Formula	Symmetry	System	Functional	Result
MgAl3PTe4	P1, #1	T = 300 K	ML-r2SCAN meta-GGA	isotopically pure lattice thermal conductivity 7.0 W/(m K)
Mg2SiTe4	I-4, #82	temperature: 300	ML-r2SCAN+rVV10	mean lattice thermal conductivity with one isotope of each element at 300 K by the Boltzmann equation in r2SCAN 3.8 W/(m K)
HgBe4Te4Se	R3m	temperature: 300	ML-r2SCAN meta-GGA	mean lattice thermal conductivity with one isotope of each element at 300 K by the Boltzmann equation in r2SCAN 6.8 W/(m K)
NaVN2	Cmce	-	ML-r2SCAN meta-GGA	mean lattice thermal conductivity with one isotope of each element at 300 K by the Boltzmann equation in r2SCAN 5.8 W/(m K)
BiInCdS4	Imma, #74	-	ML-r2SCAN meta-GGA	mean lattice thermal conductivity with one isotope of each element at 300 K by the Boltzmann equation in r2SCAN 2.38 W/(m K)
Bi2ScYO6	Fm-3m, #225	T = 300 K	ML-r2SCAN meta-GGA	isotopically pure lattice thermal conductivity 2.28 W/(m K)
RbBe4P3	P4/mmm, #123	-	ML-r2SCAN+rVV10	mean lattice thermal conductivity with one isotope of each element at 300 K by the Boltzmann equation in r2SCAN 10.2 W/(m K)
Cs2LiScAs2	P-1, #2	T = 300 K	ML-r2SCAN+rVV10	isotopically pure lattice thermal conductivity 1.00 W/(m K)
Li2MgCdAl2P4	C2/m, #12	T = 300 K	ML-r2SCAN meta-GGA	isotopically pure lattice thermal conductivity 2.53 W/(m K)
PO2	I4/m, #87	T = 300 K	ML-r2SCAN+rVV10	isotopically pure lattice thermal conductivity 3.7 W/(m K)
Cu5O2(AsO4)2	P-1	at 300 K	ML-r2SCAN meta-GGA	isotopically pure lattice thermal conductivity 2.64 W/(m K)
NaLaHgSe3	P21/m	at 300 K	ML-r2SCAN+rVV10	isotopically pure lattice thermal conductivity 0.75 W/(m K)